Task: estimate the ML-r2SCAN meta-GGA result for the Rh₃Au/a-Al₂O₃ interface (remark: a learned potential made the glass).
Answer: unrelaxed work of separation 0.89 J/m²